These notes report only estimates from a machine-learned model of what the named methods would give, not calculations or measurements. Some random noise has been added.

Evaluating the minimum segregation energy (interface minus semiconductor interior, at the most favourable site) for Zn at an interstitial site at an interface site in the amorphous In$_{0.9}$P$_{0.1}$O$_{1.6}$/Si (001) stack (remark: an idealized interface; a learned potential made the glass) with ML-r²SCAN gives about -1.91 eV.
In the case of Pt (111) on α-cristobalite-structured SiO$_2$ (101) with S impurities at 1.1e15 cm⁻² trapped beneath the film (remark: this method failed a lab check: a work of adhesion's change between two substrates), the interfacial work of separation from ML-r2SCAN+rVV10 is 0.47 J/m².
For the binding energy (positive if they attract) (between neutral defects) for Hf on Si's site next to Se on Si's site in zinc-blende SiGe (F-43m, an ordered alloy), the ML-HSE value is about 0.57 eV.
Within ML-r2SCAN+rVV10, the interfacial work of separation (both surfaces relaxed, impurity retained by the one that binds it more strongly) for the Mo (110)-on-TaN-terminated Ta$_2$N (11-21) interface carrying H at 8.8 atoms per nm² (remark: this method has passed no lab check, and failed one on pairs that react) comes to about 3.40 J/m².
With ML-r²SCAN, the best-site segregation energy for a single Ni interstitial where BaSi$_6$ meets Si (001) (remark: an idealized interface) is -0.96 eV.
Within ML-HSE, the binding energy (positive if they attract) (between neutral defects) for the Mg-Ba pair (MgGe–BaGe) in zinc-blende SiGe (an ordered alloy) comes to about 2.1 eV.
For reference, the ML-HSE stepwise interstitial binding energy for diamond cubic elemental silicon containing Zn at an interstitial site attached to a cluster of four Bi substituted next to a vacancy (remark: all defects neutral) is 1.5 eV.
ML-r²SCAN predicts the segregation energy (dopant energy at the best interface site minus that inside the semiconductor) for a single Cr interstitial at the buried interface of YCu$_5$-covered Si (110) (remark: an idealized interface) to be -2.0 eV.
For N on Ge's site next to interstitial N in diamond-cubic Ge (Fd-3m), the association energy for neutral pair from neutral constituents (positive means attraction) at the ML-HSE level of theory is 2.26 eV.
[ML-r²SCAN] The best-site segregation energy (interface minus semiconductor interior) for an interstitial Cr atom at the plane of contact between PtGe$_2$ and Ge (111) (remark: an idealized interface) is about -2.5 eV.
The ML-r²SCAN data give the segregation energy (minimum dopant energy over interface sites minus its energy within the semiconductor) for substitutional C at the interface between Na and Si (110) (remark: an idealized interface) as -0.44 eV.
ML-HSE puts the trapping energy (energy released when the neutral cluster binds one more neutral interstitial) for a vacancy whose nearest neighbours include four Sb in Si with interstitial Mn attached at about 1.60 eV.
